Predictions of a model fitted to DFT for possibly hypothetical materials

According to ML-r2SCAN meta-GGA, PdLuBaS3 (Cmcm, No. 63) (remark: without LO-TO splitting) has an ω_max(Γ) of 316 1/cm.
At the ML-r2SCAN+rVV10 level, PaLi2Tl2S4 (C2/m, No. 12) shows an electron effective mass of 2.16 m0.
At the ML-r2SCAN with HSE06 band edges level, Sn on H-terminated diamond(110) (remark: this method failed a lab check) shows a Schottky barrier to the conduction band of 4.91 eV.
According to ML-r2SCAN meta-GGA, Ba4SnIr2O12 (Pnma) (remark: without LO-TO splitting) has an ω_max(Γ) of 780 1/cm.
According to ML-r2SCAN+rVV10, Pt4Bi4CuCa (Imm2, No. 44) has an estimated band gap E_g of 0.00 eV.
At the ML-r2SCAN meta-GGA level, Hf5Mn3C (P63/mcm) shows an average linear thermal expansion coefficient at room temperature of 8.3 10⁻⁶/K.
At the ML-HSE06 hybrid DFT level, a (100) slab of CdMnN2 (P1, No. 1) (from the bulk band edges) shows an ionization potential of 4.83 eV.
According to ML-HSE06 hybrid DFT, the (115) surface of Cr2GeS4 (Fddd) (from the bulk band edges) has an ionization potential of 5.91 eV.